# A fitted model's guesses for known or invented materials (not simulated directly)

ML-DFT (r2SCAN) gives ScBiCF2 [P3m1] (remark: without LO-TO splitting) a top optical phonon of 595 cm⁻¹.
ML-r²SCAN+U predicts that Li4CuO5 [C2/m] (remark: without LO-TO splitting) has a top optical phonon of 786 cm⁻¹.
ML-r²SCAN+rVV10 predicts that SnLi4Te4 [Pnma] (remark: without LO-TO splitting) has a top optical phonon of 349 cm⁻¹.
ML-DFT (r2SCAN) predicts that Fe2Mg14CeSb3 [P-62m] (remark: without LO-TO splitting) has a top optical phonon of 316 cm⁻¹.
ML-hybrid DFT (HSE06) predicts that Bi2CaSr2Te6O20 [P-1] (remark: without LO-TO splitting) has a top optical phonon of 798 cm⁻¹.
ML-DFT (r2SCAN) predicts that Nd3Eu2Ga25Rh5 [P4/mmm] (remark: without LO-TO splitting) has a top optical phonon of 257 cm⁻¹.
ML-DFT (r2SCAN) gives HfPbSi3O9 [P-6c2] (remark: without LO-TO splitting) a top optical phonon of 1132 cm⁻¹.
ML-DFT (r2SCAN) predicts that Ni3BO3P [P63/mmc] (remark: without LO-TO splitting) has a top optical phonon of 1355 cm⁻¹.
ML-r²SCAN+rVV10 gives NbMn2Se6 [C2/m] (remark: without LO-TO splitting) a top optical phonon of 283 cm⁻¹.
ML-HSEsol predicts that RbNaSiF6 [P312] (remark: without LO-TO splitting) has a top optical phonon of 726 cm⁻¹.
ML-DFT (r2SCAN) predicts that Al2BeY2O7 [P-421m] (remark: without LO-TO splitting) has a top optical phonon of 944 cm⁻¹.
ML-DFT (r2SCAN) gives Tl2LiNaSe4 [P21/m] (remark: without LO-TO splitting) a top optical phonon of 306 cm⁻¹.
ML-r²SCAN+rVV10 gives RbLiCdSe2 [P2/c] (remark: without LO-TO splitting) a top optical phonon of 349 cm⁻¹.
ML-r²SCAN+U predicts that Sr3FeRhO6 [R-3c] (remark: without LO-TO splitting) has a top optical phonon of 611 cm⁻¹.
ML-DFT (r2SCAN) predicts that V4Al3ScO16 [P63/mmc] (remark: without LO-TO splitting) has a top optical phonon of 1053 cm⁻¹.
ML-DFT (r2SCAN) gives Sr3Lu4O9 [R-3] (remark: without LO-TO splitting) a top optical phonon of 641 cm⁻¹.
ML-r²SCAN+U gives Fe3Zn3Y3Si2O16 [Cmc21] (remark: without LO-TO splitting) a top optical phonon of 975 cm⁻¹.
ML-DFT (r2SCAN) gives Ga2HgSe2 [R-3m] (remark: without LO-TO splitting) a top optical phonon of 302 cm⁻¹.
ML-DFT (r2SCAN) predicts that K10H5C20N3O [C2] (remark: without LO-TO splitting) has a top optical phonon of 2772 cm⁻¹.
ML-DFT (r2SCAN) predicts that Bi25TlO39 [P1] (remark: without LO-TO splitting) has a top optical phonon of 667 cm⁻¹.
ML-DFT (r2SCAN) predicts that Nb4RaO11 [P6322] (remark: without LO-TO splitting) has a top optical phonon of 879 cm⁻¹.
ML-r²SCAN+rVV10 gives Cd2P2Te6 [R-3] (remark: without LO-TO splitting) a top optical phonon of 397 cm⁻¹.
ML-DFT (r2SCAN) gives PtIr3Ti2O12 [P-31m] (remark: without LO-TO splitting) a top optical phonon of 714 cm⁻¹.
ML-DFT (r2SCAN) gives Sr4V4O11 [P1] (remark: without LO-TO splitting) a top optical phonon of 759 cm⁻¹.